These calculated values have been blurred a little, so none is exact

* alpha-Al2O3 (R-3c), La on Al's site next to a vacancy of Al: approximate HSE06 (remark: La_Al–v_Al(-3) may not be converged; La_Al–v_Al can rearrange into a lower defect; v_Al can rearrange into a lower defect) binding energy of the complex (positive if bound) for La_Al[0] + V_Al[3-] -> (La_Al-V_Al)[3-] 0.48 eV
* w-AlN, complex formed by a nitrogen vacancy and zirconium incorporated on the aluminum sublattice: approximate HSE06 ε(0/+) − E_v 2.86 eV